Predictions of a model fitted to DFT for known or invented materials (not simulated directly).

We ran ML-r2SCAN with HSE06 band edges on an interstitial H atom (H_{i}) in orthorhombic La3AlO6 (Cmc21) (in the growth regime where the defect forms most readily) (remark: further charges may be stable) and found that its energy of defect formation with the Fermi level at the gap centre is 0.88 eV.
When Mg incorporated on the Cu sublattice (Mg_{Cu}) in monoclinic Cu2In2Te3S (C2) (in the growth regime where the defect forms most readily) is calculated with ML-r2SCAN+rVV10 with HSE06 band edges (remark: further charges may be stable), the energy of defect formation with the Fermi level at the gap centre is 0.85 eV.
We ran ML-r2SCAN+rVV10 with HSE06 band edges on Ba vacancy in Ba4In2Te2O5 (P4/mbm) (in the growth that favours it most) (remark: further charges may be stable) and found that its energy of defect formation with the Fermi level at the gap centre is 0.92 eV.
We ran an ML model of the study of a defect (r2SCAN+rVV10, against HSE06's band edges) on interstitial Ag (Ag_{i}) in monoclinic Ag2CdSiSe3S (Cm) (remark: further charges may be stable) and found that its formation energy of the defect with the Fermi level at mid-gap, under growth conditions that favour it is 0.83 eV.
When F incorporated on the O sublattice (F_{O}) in monoclinic Sn3Ta2O8 (C2/c) is calculated with an ML model of the study of a defect (r2SCAN+rVV10, against HSE06's band edges, with one trapped carrier's self-interaction removed) (remark: further charges may be stable), the formation energy of the defect with the Fermi level at mid-gap, under growth conditions that favour it is 0.21 eV.
When P incorporated on the Si sublattice (P_{Si}) in monoclinic Ag2CdSiTeSe3 (Cm) (in the growth regime where the defect forms most readily) is calculated with ML-r2SCAN+rVV10 with HSE06 band edges (remark: further charges may be stable), the energy of defect formation with the Fermi level at the gap centre is 1.14 eV.
We ran ML-r2SCAN with HSE06 band edges on Cl incorporated on the O sublattice (Cl_{O}) in monoclinic HfGe2O6 (C2/c) (in the growth regime where the defect forms most readily) (remark: further charges may be stable) and found that its energy of defect formation with the Fermi level at the gap centre is 0.72 eV.
We ran an ML model of the study of a defect (r2SCAN, against HSE06's band edges) on Fe on Mg's site in Mg2Si2Sb3P (C2) (remark: further charges may be stable) and found that its formation energy of the defect with the Fermi level at mid-gap, under growth conditions that favour it is 1.71 eV.
When an interstitial Pd atom (Pd_{i}) in cotunnite-type calcium fluoride is calculated with an ML model of the study of a defect (r2SCAN, against HSE06's band edges) (remark: further charges may be stable), the formation energy of the defect with the Fermi level at mid-gap, under growth conditions that favour it is 5.17 eV.
When Cd incorporated on the Si sublattice (Cd_{Si}) in rhombohedral NiSi64 (R-3m) is calculated with an ML model of the study of a defect (r2SCAN, against HSE06's band edges) (remark: further charges may be stable), the formation energy of the defect with the Fermi level at mid-gap, under growth conditions that favour it is 2.06 eV.
We ran ML-r2SCAN with HSE06 band edges on P incorporated on the S sublattice (P_{S}) in trigonal BaCu2GeS4 (P3121) (in the growth regime where the defect forms most readily) (remark: further charges may be stable) and found that its energy of defect formation with the Fermi level at the gap centre is 1.08 eV.
When Cl on S's site in MgS (R3m) (in the growth that favours it most) is calculated with ML-r2SCAN with HSE06 band edges (remark: further charges may be stable), the energy of defect formation with the Fermi level at the gap centre is -0.32 eV.
When Sc incorporated on the Mg sublattice (Sc_{Mg}) in cubic Mg3ZnO4 (I-43m) is calculated with an ML model of the study of a defect (r2SCAN, against HSE06's band edges, with one trapped carrier's self-interaction removed) (remark: further charges may be stable), the formation energy of the defect with the Fermi level at mid-gap, under growth conditions that favour it is -0.09 eV.
When an interstitial H atom (H_{i}) in orthorhombic Bi2W3O12 (Pca21) is calculated with an ML model of the study of a defect (r2SCAN, against HSE06's band edges) (remark: further charges may be stable), the formation energy of the defect with the Fermi level at mid-gap, under growth conditions that favour it is -0.30 eV.
We ran ML-r2SCAN with HSE06 band edges on Cl incorporated on the Se sublattice (Cl_{Se}) in cubic BiRhSe (P213) (in the growth regime where the defect forms most readily) (remark: further charges may be stable) and found that its energy of defect formation with the Fermi level at the gap centre is 0.54 eV.
When Pt incorporated on the Ta sublattice (Pt_{Ta}) in alumotantite (aluminum tantalate) (in the growth regime where the defect forms most readily) is calculated with ML-r2SCAN with HSE06 band edges (remark: further charges may be stable), the energy of defect formation with the Fermi level at the gap centre is 1.03 eV.
We ran an ML model of the study of a defect (r2SCAN, against HSE06's band edges) on an interstitial H atom (H_{i}) in monoclinic Ag2Ga2Se3S (C2) (remark: further charges may be stable) and found that its formation energy of the defect with the Fermi level at mid-gap, under growth conditions that favour it is 1.37 eV.
We ran ML-r2SCAN+rVV10 with HSE06 band edges on an O monovacancy (V_{O}) in hexagonal rubidium peroxide (P-62m) (in the growth regime where the defect forms most readily) (remark: further charges may be stable) and found that its energy of defect formation with the Fermi level at the gap centre is 0.54 eV.
We ran ML-r2SCAN with HSE06 band edges on Mo incorporated on the vanadium sublattice (Mo_{V}) in monoclinic TaVO5 (P21/c) (in the growth regime where the defect forms most readily) (remark: further charges may be stable) and found that its energy of defect formation with the Fermi level at the gap centre is -1.36 eV.
We ran an ML model of the study of a defect (r2SCAN, against HSE06's band edges, with one trapped carrier's self-interaction removed) on Ag on Zn's site in ZnAlPS (Pmn21) (remark: further charges may be stable) and found that its formation energy of the defect with the Fermi level at mid-gap, under growth conditions that favour it is 0.41 eV.
When Eu on Sr's site in SrCu2O2 (I41/amd) (in the growth that favours it most) is calculated with ML-r2SCAN with HSE06 band edges (remark: further charges may be stable), the energy of defect formation with the Fermi level at the gap centre is 0.54 eV.
We ran ML-r2SCAN with HSE06 band edges on C incorporated on the Se sublattice (C_{Se}) in tetragonal ZnBeSe2 (I-42d) (in the growth regime where the defect forms most readily) (remark: further charges may be stable) and found that its energy of defect formation with the Fermi level at the gap centre is 2.84 eV.
When a Cd monovacancy (V_{Cd}) in tetragonal MgCd2ZnSe4 (I-4) (in the growth regime where the defect forms most readily) is calculated with ML-r2SCAN+rVV10 with HSE06 band edges (remark: further charges may be stable), the energy of defect formation with the Fermi level at the gap centre is 1.76 eV.
When an interstitial H atom (H_{i}) in tetragonal Ca4P2O (I4/mmm) is calculated with an ML model of the study of a defect (r2SCAN, against HSE06's band edges) (remark: further charges may be stable), the formation energy of the defect with the Fermi level at mid-gap, under growth conditions that favour it is 1.17 eV.